Formula & Space group & Method & Result \\
\hline
C14H16N6O4 & P21 & ML-r2SCAN meta-GGA & electronic dielectric constant 2.85 \\
monoclinic C12H14Cl2O4 & C2/c & ML-r2SCAN meta-GGA & ion-clamped dielectric constant (r²SCAN) 2.72 \\
Gd2Mn2O5 & Pbam & ML-HSE06 hybrid DFT & electronic dielectric constant 4.63 \\
Na9YAl2P6O24 & C2/m & ML-r2SCAN meta-GGA & electronic dielectric constant 2.53 \\
triclinic Ho3PO7 & P-1 & ML-r2SCAN meta-GGA & electronic dielectric constant 3.60 \\
monoclinic Na2Hg2OsO6 & C2/c & ML-r2SCAN meta-GGA & ion-clamped dielectric constant (r²SCAN) 4.65 \\
trigonal BaTiTeO6 & P312 & ML-r2SCAN meta-GGA & electronic dielectric constant 3.67 \\
orthorhombic Zn3(BO3)2 & Pnnm & ML-HSE06, on the structure from r2SCAN+U & electronic dielectric constant 3.25 \\
cubic HMg6InO8 & Fm-3m & ML-r2SCAN meta-GGA & ion-clamped dielectric constant (r²SCAN) 3.14 \\
triclinic UH12Ge8O6 & P-1 & ML-r2SCAN and r2SCAN+rVV10 & electronic dielectric constant 4.59 \\
monoclinic Al2Mo4O9 & C2/m & ML-r2SCAN+U and HSE06 & electronic dielectric constant 4.92 \\
orthorhombic LiLuMnO3 & Pmma & ML-HSE06 hybrid DFT & electronic dielectric constant 3.76 \\
monoclinic MgS2O5 & P21/c & ML-r2SCAN meta-GGA & electronic dielectric constant 2.70 \\
MnScSnF6 & P312 & ML-r2SCAN+U and HSE06 & electronic dielectric constant 2.68 \\
monoclinic Zn2TeO5 & C2/c & ML-r2SCAN meta-GGA & ion-clamped dielectric constant (r²SCAN) 4.14 \\
CdV2F12 & P21 & ML-r2SCAN+U and HSE06 & electronic dielectric constant 2.45 \\
tetragonal BaDy2NiO5 & P4/mmm & ML-r2SCAN+U and HSE06 & electronic dielectric constant 4.25 \\
monoclinic ZnFeSi2S6 & C2/c & ML-r2SCAN+U and HSE06 & electronic dielectric constant 5.39 \\
colquiriite-type LiCaFeF6 & - & ML-HSE06 hybrid DFT & electronic dielectric constant 2.17 \\
monoclinic Rb2CaCo(CN)6 & P21/c & ML-r2SCAN meta-GGA & electronic dielectric constant 2.64 \\
rhombohedral Y4Ti3SnO14 & R-3m & ML-r2SCAN meta-GGA & ion-clamped dielectric constant (r²SCAN) 4.89 \\
orthorhombic Mg2CdBe2S5 & Cmme & ML-r2SCAN meta-GGA & electronic dielectric constant 4.62 \\
monoclinic Pa3V4BO13 & P21/c & ML-r2SCAN+U and HSE06 & electronic dielectric constant 5.43 \\
ZrSnS3 & Pnma & ML-r2SCAN meta-GGA & ion-clamped dielectric constant (r²SCAN) 8.5 \\